LiAc2HO3 [Immm, No. 71] by ML-r2SCAN => static dielectric constant 32
Ba2Ta2O7 [Cmc21] by ML-r2SCAN => static dielectric constant 51